# Properties predicted by machine learning (not simulated directly)

ML-r²SCAN run on amorphous 85.1SnO2-10.5Al2O3-4.4TiO2 (mol%) (remark: a learned potential made the glass) finished: ε(0) = 14.0
ML-r²SCAN run on amorphous 56.2Ta2O5-32.8TiO2-10.9HfO2 (mol%) (remark: a learned potential made the glass) finished: ε(0) = 20.6
ML-r²SCAN run on amorphous Bi0.76Si0.24O0.648N0.648 (remark: a learned potential made the glass) finished: ε(0) = 24.8
ML-r²SCAN run on amorphous Si0.85Ba0.07Zr0.05B0.03O1.615N0.2 (remark: a learned potential made the glass) finished: ε(0) = 5.54
ML-r²SCAN run on amorphous Al0.89Zr0.11O0.371N0.789 (remark: a learned potential made the glass) finished: ε(0) = 11.8
ML-r²SCAN run on amorphous 79Ta2O5-21Al2O3 (mol%) (remark: a learned potential made the glass) finished: ε(0) = 15.2
ML-r²SCAN run on amorphous As32Si33Te35 (remark: a learned potential made the glass) finished: ε(0) = 13.6
ML-r²SCAN run on amorphous Hf85Ge15 oxide (remark: a learned potential made the glass) finished: ε(0) = 17.1
ML-r²SCAN run on amorphous Ta0.44Si0.31Sr0.25O1.433N0.358 (remark: a learned potential made the glass) finished: ε(0) = 13.1
ML-r²SCAN run on amorphous Zn35Sn31Ge20Ti14 oxide (remark: a learned potential made the glass) finished: ε(0) = 14.2
ML-r²SCAN run on amorphous Si48Ge17Sb4Te31 (remark: a learned potential made the glass) finished: ε(0) = 16.9
ML-r²SCAN run on amorphous 51.7SiO2-36ZnO-8.4Y2O3-3.9B2O3 (mol%) (remark: a learned potential made the glass) finished: ε(0) = 8.4
ML-r²SCAN run on amorphous 96.4SiO2-3.6Na2O (mol%) (remark: a learned potential made the glass) finished: ε(0) = 4.22
ML-r²SCAN run on amorphous C33Al19N19H29 (mass density 2.996 g cm⁻³) (remark: a learned potential made the glass) finished: ε(0) = 8.8
ML-r²SCAN run on amorphous 69.3TeO2-13.6Lu2O3-17SiO2 (mol%) (remark: a learned potential made the glass) finished: ε(0) = 14.1
ML-r²SCAN run on amorphous 58B2O3-36Al2O3-6In2O3 (mol%) (remark: a learned potential made the glass) finished: ε(0) = 5.82
ML-r²SCAN run on amorphous Si71Al22Zr7 oxide (remark: a learned potential made the glass) finished: ε(0) = 4.95
ML-r²SCAN run on amorphous Si0.68La0.25Al0.07O1.099N0.494 (remark: a learned potential made the glass) finished: ε(0) = 11.1
ML-r²SCAN run on amorphous 48.3ZnO-36.8HfO2-8.6Nb2O5-6.3La2O3 (mol%) (remark: a learned potential made the glass) finished: ε(0) = 19.5
ML-r²SCAN run on amorphous Si43N32Zr25 oxide (remark: a learned potential made the glass) finished: ε(0) = 8.0
ML-r²SCAN run on amorphous Zr0.81Al0.13Sc0.06O0.818N0.725 (remark: a learned potential made the glass) finished: ε(0) = 26.7
ML-r²SCAN run on amorphous Ge21Si14S65 (remark: a learned potential made the glass) finished: ε(0) = 6.24
ML-r²SCAN run on amorphous 63.5SiO2-30.7ZrO2-5.8B2O3 (mol%) (remark: a learned potential made the glass) finished: ε(0) = 6.82
ML-r²SCAN run on amorphous Hf0.68Al0.19Te0.13O0.762N0.762 (remark: a learned potential made the glass) finished: ε(0) = 21.9